Estimated by a model fitted to DFT

Task: estimate the ML-estimated r2SCAN+rVV10 result for LiAlGe(110) deposited on ScNiSb(110).
Answer: W$_{sep}$ 2.17 J/m^2

Task: estimate the ML-estimated r2SCAN+rVV10 result for titanium(10$\bar{1}$1) deposited on osmium diantimonide (010) (remark: this method failed a lab check: work of separation).
Answer: W$_{sep}$ 3.38 J/m^2

Q: What does ML-estimated r2SCAN+rVV10 give for nickel monoboride (111) deposited on PtSn(10$\bar{1}$1)?
A: The W$_{sep}$ is 2.38 J/m^2.

Q: What does ML-estimated r2SCAN+rVV10 give for ScPdSb(110) deposited on DyNiSb(110)?
A: The W$_{sep}$ is 2.76 J/m^2.

Task: estimate the ML-estimated r2SCAN+rVV10 result for hexagonal carbon(0001) deposited on iron diselenide (001) (remark: this method failed a lab check: work of separation).
Answer: W$_{sep}$ 0.35 J/m^2

Q: What does ML-estimated r2SCAN+rVV10 give for P63/mmc Tm(0001) on R-3m MoB2(10-14)?
A: The W$_{sep}$ is 3.81 J/m^2.

Task: estimate the ML-estimated r2SCAN+rVV10 result for osmium(0001) deposited on FeNi$_{3}$(111).
Answer: W$_{sep}$ 5.11 J/m^2

Task: estimate the ML-estimated r2SCAN+rVV10 result for Bi(0001) on LaInO3(001) (orthorhombic perovskite structure) (remark: this method failed a lab check: a work of adhesion's change between two substrates).
Answer: W$_{sep}$ 0.48 J/m^2

Q: What does ML-estimated r2SCAN+rVV10 give for Hf$_{5}$Ge$_{3}$(10$\bar{1}$0) deposited on MgAu(110)?
A: The W$_{sep}$ is 2.95 J/m^2.

Q: What does ML-estimated r2SCAN+rVV10 give for R-3m NiCl2(0001) on Fm-3m CaF2(111)?
A: The W$_{sep}$ is 0.23 J/m^2.

Task: estimate the ML-estimated r2SCAN+rVV10 result for rhodium(111) deposited on InGaP$_{2}$(100) [zincblende (110)] (remark: this method failed a lab check: work of separation).
Answer: W$_{sep}$ 3.11 J/m^2

Task: estimate the ML-estimated r2SCAN+rVV10 result for zinc cyanamide (110) deposited on strontium chloride (110).
Answer: W$_{sep}$ 0.59 J/m^2

Q: What does ML-estimated r2SCAN+rVV10 give for thorium monophosphide (100) deposited on silver aluminum selenide (110) (remark: this method failed a lab check: work of separation)?
A: The W$_{sep}$ is 1.12 J/m^2.

Q: What does ML-estimated r2SCAN+rVV10 give for P42/mnm TaO2(101) on Pnnm OsSb2(010) (remark: this method failed a lab check: work of separation)?
A: The W$_{sep}$ is 1.39 J/m^2.

Q: What does ML-estimated r2SCAN+rVV10 give for YGa$_{2}$(11$\bar{2}$0) deposited on Zr$_{5}$Te$_{6}$(10$\bar{1}$0)?
A: The W$_{sep}$ is 1.6 J/m^2.

Task: estimate the ML-estimated r2SCAN+rVV10 result for Co$_{2}$FeGa(100) deposited on silver copper sulfide (010) (remark: this method failed a lab check: work of separation).
Answer: W$_{sep}$ 2.56 J/m^2